Estimated by a model fitted to DFT

With estimated HSE06, we obtain for an extra Cu atom between lattice sites with substitutional Cu on the Zn site as its nearest neighbour in wurtzite ZnO an energy released by the reaction Cu_Zn(0) + Cu_i(+1) + e⁻ → Cu_Zn–Cu_i(0) of 1.12 eV.
With ML-predicted HSE06, we obtain for a complex of C on the B site and substitutional Sn on the B sublattice in cubic BAs a binding energy (positive if they attract) (C_B(+1) + Sn_B(+1) → C_B–Sn_B(+2)) of -0.27 eV.
With ML-predicted HSE06, we obtain for an O atom at an interstitial site beside a Ge_Si substitution in 3C-SiC a charge-neutral pair binding energy of -0.14 eV.
Calculations on a nearest-neighbor pair of a F_O substitution and calcium on the silicon site in low quartz (SiO2) with ML-HSE06 yield a pair binding energy (Ca_Si(0) + F_O(+1) → Ca_Si–F_O(+1)) of 2.34 eV.